Machine-learning estimates, not calculations

ML-predicted HSE06 run on β-Si3N4 [P63/m], O on N's site next to Y on Si's site (remark: shallow levels aren't counted) finished: charge-state transition level (2-/4-) referenced to the VBM = 5.67 eV
surrogate HSE06 run on hafnon (HfO4Si), B–La defect pair (B_Hf–La_Hf) finished: E_b ((B_Hf–La_Hf)⁻ from B_Hf⁰ + La_Hf⁻, > 0 is attractive) = 0.83 eV
ML-predicted HSE06 run on zincite (OZn), Sn–Fe defect pair (Sn_Zn–Fe_i) (remark: shallow levels aren't counted) finished: charge-state transition level (4+/3+) referenced to the VBM = 0.58 eV
estimated HSE06 run on ordered Hf0.5Zr0.5O2 [Pc, monoclinic], Cu–La defect pair (Cu_Hf–La_Zr), compositionally ordered alloy finished: E_b ((Cu_Hf–La_Zr)²⁺ from Cu_Hf⁺ + La_Zr⁺, > 0 is attractive) = 1.26 eV